Calculated results with some random noise added

The S-Sr pair ($\mathrm{S_{O}}$–$\mathrm{Sr_{Hf}}$) in monoclinic hafnium dioxide was studied in approximate HSE06 hybrid DFT (remark: S_O–Sr_Hf(+4) may not be converged; S_O(+8) may not be converged; the host may rearrange around Sr_Hf(+2)), where its E$_{bind}$ for Fermi level at the host's own trapped hole's level (energy released on pairing) equals 0.42 eV. Within approximate HSE06 hybrid DFT, Li on Ga's site next to Si on Ga's site in β-Ga2O3 (C2/m) is found to have an E$_{bind}$ for $\mathrm{Li_{Ga}}$′ + $\mathrm{Si_{Ga}}^{•}$ -> ($\mathrm{Li_{Ga}}$-$\mathrm{Si_{Ga}}$)$^{×}$ (energy released on pairing) of 0.39 eV. Within approximate HSE06 hybrid DFT, the Sc-Ga pair ($\mathrm{Sc_{Ga}}$–$\mathrm{Ga_{i}}$) in gallium(III) nitride (remark: the host may rearrange around Sc_Ga–Ga_i(-1)) is found to have an E$_{bind}$ for $\mathrm{Sc_{Ga}}^{×}$ + $\mathrm{Ga_{i}}^{•}$ + 2 e⁻ -> ($\mathrm{Sc_{Ga}}$-$\mathrm{Ga_{i}}$)′ (energy released on pairing) of 0.75 eV. Within approximate HSE06 hybrid DFT, a germanium–oxygen divacancy ($\mathrm{V_{Ge}}$–$\mathrm{V_{O}}$) in alpha-quartz germanium oxide (P3$_1$21) (remark: the host may rearrange around v_Ge–v_O(-4); v_Ge–v_O(-4) may not be converged; v_Ge–v_O can rearrange into a lower defect; v_Ge(-4) may not be converged; v_Ge can rearrange into a lower defect) is found to have an E$_{bind}$ for $\mathrm{V_{Ge}}$′′′′ + $\mathrm{V_{O}}^{×}$ -> ($\mathrm{V_{Ge}}$-$\mathrm{V_{O}}$)′′′′ (energy released on pairing) of 1.32 eV. The N-Si pair ($\mathrm{N_{As}}$–$\mathrm{Si_{As}}$) in gallium(III) arsenide was studied in approximate HSE06 hybrid DFT, where its E$_{bind}$ for $\mathrm{N_{As}}^{×}$ + $\mathrm{Si_{As}}$′ -> ($\mathrm{N_{As}}$-$\mathrm{Si_{As}}$)′ (energy released on pairing) equals 0.24 eV. Within approximate HSE06 hybrid DFT, a tungsten divacancy ($\mathrm{V_{W}}$–$\mathrm{V_{W}}$) in 2H-tungsten disulphide (P6$_3$/mmc) (remark: v_W–v_W(-3) may not be converged) is found to have an E$_{bind}$ for $\mathrm{V_{W}}$′′ + $\mathrm{V_{W}}$′ -> ($\mathrm{V_{W}}$-$\mathrm{V_{W}}$)′′′ (energy released on pairing) of 1.4 eV. The O-O pair ($\mathrm{O_{i}}$–$\mathrm{O_{i}}$) in zinc-blende SiGe (F$\bar{4}$3m) (an ordered alloy) was studied in approximate HSE06 hybrid DFT, where its E$_{bind}$ for Fermi level in the middle of the gap (energy released on pairing) equals 0.63 eV. Within approximate HSE06 hybrid DFT, O on N's site next to S on N's site in wurtzite AlN (P63mc) is found to have an E$_{bind}$ for $\mathrm{O_{N}}^{•}$ + $\mathrm{S_{N}}^{•}$ -> ($\mathrm{O_{N}}$-$\mathrm{S_{N}}$)$^{••}$ (energy released on pairing) of -0.52 eV. Within approximate HSE06 hybrid DFT, Zn on Cu's site next to a vacancy of O in Cu2O (Pn-3m) is found to have an E$_{bind}$ for neutral defects (energy released on pairing) of 0.6 eV. The Be-Ti pair ($\mathrm{Be_{Si}}$–$\mathrm{Ti_{Si}}$) in 4H-silicon carbide was studied in approximate HSE06 hybrid DFT, where its E$_{bind}$ for Fermi level at the valence band maximum (energy released on pairing) equals 0.01 eV. Within approximate HSE06 hybrid DFT, In on Si's site next to Pt on Si's site in diamond cubic Si (Fd-3m) is found to have an E$_{bind}$ for Fermi level at the conduction band minimum (energy released on pairing) of 0.43 eV. Within approximate HSE06 hybrid DFT, Ge on Si's site next to Si on N's site in beta-Si3N4 (P63/m) (remark: Ge_Si–Si_N(0) can rearrange into a lower defect; Ge_Si–Si_N can rearrange into a lower defect) is found to have an E$_{bind}$ for neutral defects (energy released on pairing) of 1.87 eV.